These calculated values have been blurred a little, so none is exact

baddeleyite-type hafnium dioxide, Ti-Sc pair (TiHf–ScHf) by approximate HSE06 (remark: the host may rearrange around Sc_Hf(+1)) -> complex binding energy (> 0 is attractive) for Sc_{Hf}⁺¹ + Ti_{Hf}⁺¹ → (Sc_{Hf}-Ti_{Hf})⁺² 0.05 eV
rutile (titania), Nb-Al pair (NbTi–AlTi) by approximate HSE06 (remark: sensitive to the host's soft mode) -> complex binding energy (> 0 is attractive) for Al_{Ti}⁻¹ + Nb_{Ti}⁰ → (Al_{Ti}-Nb_{Ti})⁻¹ 0.07 eV
θ-aluminium oxide, N-Hf pair (NO–HfAl) by approximate HSE06 -> (−1/−2) double acceptor level above the valence band 6.22 eV
3C-SiC (F-43m), O on C's site next to interstitial H by approximate HSE06 -> complex binding energy (> 0 is attractive) for neutral defects 2.66 eV